Machine-learned estimates follow: all values approximate what the named method would give, and none is a calculation or measurement. Some random noise has been added.

With ML-r2SCAN, the segregation energy (negative when the best interface site is more stable than a site inside the semiconductor) for the amorphous Al₀.₆Hf₀.₄O₁.₇/SiGe (001) interface with the Se_Si substitutional defect (remark: an idealized interface; a learned potential made the glass) is about -1.6 eV.
Property: segregation energy (best interface site versus semiconductor bulk, negative values favour pile-up); system: the ZrSi/Ge (110) interface with cobalt at an interstitial site (remark: an idealized interface); ML-r2SCAN value: -1.99 eV.
System: the C_i defect at the Au₃Cu/Si (001) interface (remark: an idealized interface); functional: ML-r2SCAN; segregation energy (final minus initial energy as the dopant leaves the semiconductor interior for the best interface site): about -0.8 eV.
The ML-r2SCAN value of the interface segregation energy (referenced to the dopant inside the semiconductor, negative if the best interface site attracts it) for interstitial tantalum at the Y/Ge (001) interface (remark: an idealized interface) is about -3.4 eV.
For the best-site segregation energy (interface minus semiconductor interior) of the S_i defect at the interface of Ge (111) with an overlayer of Ni₂Si (Co2Si type) (remark: an idealized interface), ML-r2SCAN yields about -2.01 eV.
Based on ML-r2SCAN, the segregation energy (best interface site versus semiconductor bulk, negative values favour pile-up) for the Cr_i defect located at the Si (110)/V₃Ge boundary (remark: an idealized interface) is estimated at -2.05 eV.
The segregation energy per dopant atom obtained with ML-r2SCAN for magnesium at a site normally held by Si at the interface between Re and Si (001) (remark: an idealized interface) is -3.9 eV.
ML-r2SCAN | a single carbon atom replacing Ge at an interface site in the amorphous Al₂Si₂O₇/Ge (001) stack (remark: an idealized interface; a learned potential made the glass) | bulk-to-interface transfer energy (dopant energy at the best interface site minus that in the semiconductor) | -0.32 eV
Checked the ML-r2SCAN segregation energy for the iron interstitial located at the SiGe (001)/Zr₅Ge₃ (Mn5Si3 type) boundary (remark: an idealized interface) and got about -2.4 eV.
Based on ML-r2SCAN, the bulk-to-interface segregation energy for aluminum at a site normally held by Si at the interface that Si (111) forms with Mo₃Ge (remark: an idealized interface) is estimated at -1.42 eV.
In this work, the dopant segregation energy (positive if the dopant prefers the semiconductor interior to every interface site) for one arsenic atom in place of a host Si atom at the interface of Si (001) with an overlayer of RhSi (remark: an idealized interface) at the ML-r2SCAN level is -0.7 eV.
The predicted segregation energy (minimum dopant energy over interface sites minus its energy within the semiconductor) for interstitial gold at the junction of Sc₃RuC₄ and Si (110) (remark: an idealized interface), using ML-r2SCAN, is -3.8 eV.
According to ML-r2SCAN, the solute segregation energy (energy with the dopant at its preferred interface site less that with it in the semiconductor) for the Nb_i defect at the interface between amorphous La₂O₃ and Ge (001) (remark: an idealized interface; a learned potential made the glass) equals -5.7 eV.
The short answer is that the ML-r2SCAN interfacial segregation energy (energy at the preferred interface site, taking the semiconductor interior as zero) for a single lithium interstitial at the WGe₂ (MoSi2 type)/Si (110) interface (remark: an idealized interface) is about -0.4 eV.
